Approximate values from a learned model for possibly hypothetical materials (not simulated directly).

Within ML-r²SCAN, Bi2VY6 [P-62m] is found to have an E of 84 GPa.
Within ML-r²SCAN, BaIn2Bi2 [P63/mmc] is found to have an E of 47 GPa.
Within ML-r2SCAN+rVV10, Rb3PS4 [Pnma] is found to have an E of 26 GPa.
SnAs2O7 [C2] was studied in ML-r²SCAN, where its E equals 95 GPa.
Within ML-r²SCAN, Y3Mg3IrNi2 [P-62m] is found to have an E of 74 GPa.
La3Sc5O12 [Ia-3d] was studied in ML-r²SCAN, where its E equals 160 GPa.
Within ML-r²SCAN, Ru6GaAl3Ti7Se3 [F-43m] is found to have an E of 179 GPa.
K2Na5 [C2/c] was studied in ML-r²SCAN, where its E equals 10 GPa.